Learned estimates of DFT results (not calculations).

Compound; Symmetry; Functional; Predicted minimum vertical gap between the valence and conduction bands [eV]
Li2ZnGeSe4; I-42m; ML-r²SCAN+rVV10; 1.8
SrB2O5H2; P21; ML-hybrid DFT (HSE06); 7.4